Surrogate-model predictions

{"compound": "wurtzite GaN", "system": "Mn-on-Ga substitution immediately neighbouring one Mn atom in place of a host Ga atom", "method": "surrogate HSE06", "equilibrium binding energy at the conduction band's bottom [eV]": -0.23}
{"compound": "anatase TiO2", "space_group": "I41/amd", "system": "lanthanum substituting for titanium beside iron at a titanium site", "method": "surrogate HSE06", "binding energy (attraction positive) for Fe_Ti(+1) + La_Ti(0) → Fe_Ti–La_Ti(+1) [eV]": 0.38}
{"compound": "hexagonal GeO2", "system": "Cl_O-Sb_Ge pair", "method": "surrogate HSE06", "energy gain upon Cl_O(0) + Sb_Ge(0) → Cl_O–Sb_Ge(0) [eV]": 1.03}
{"compound": "monoclinic HfO2", "space_group": "P21/c", "system": "nearest-neighbor pair of an extra, interstitial Na atom and La substituting for Hf", "method": "estimated HSE06", "binding energy (positive if they attract) (between neutral defects) [eV]": 5.14}